Estimates for ideal, clean interfaces

estimated r²SCAN+rVV10 predicts that Fm-3m HfN(100) on Fm-3m MnO(100) (remark: this method failed a lab check: work of separation) has a work of separation of 3 J/m2. estimated r²SCAN+rVV10 gives tetragonal Nb₄O₅(100)/Cu3Au-type VIr₃(110) a work of separation of 4.5 J/m2. estimated r²SCAN+rVV10 gives I4/mmm TiAl3(101) on R3m NiS(02-21) a work of separation of 3.2 J/m2. estimated r²SCAN+rVV10 gives orthorhombic VB(111)/orthorhombic Cu₃Ge(100) a work of separation of 3.1 J/m2.